Properties predicted by machine learning for materials that may not exist (not simulated directly):

Y2CoMnO6 (space group P-1, No. 2), vacancy-mediated O self-diffusion, ion charge: -2, path: the easiest; ML-r²SCAN on a learned potential's paths; migration energy ΔE_m: 0.71 eV
K2LiAlS3 (space group C2, No. 5); ML-DFT-r2SCAN; ε_s: 7.9
La3ZrTi4Ge4 (space group C2/m); ML-DFT-r2SCAN (remark: without LO-TO splitting); highest-frequency Γ mode without LO–TO splitting: 265 cm⁻¹
Li2Sc2ZrS6 (space group P-31m); ML-DFT-r2SCAN (remark: without LO-TO splitting); highest-frequency Γ mode without LO–TO splitting: 369 cm⁻¹